ML estimates (not simulated directly):

Sr2PtAs2 in No. 12 | ML-r2SCAN+rVV10 | reflectance at a wavelength of 450 nm 36.5 %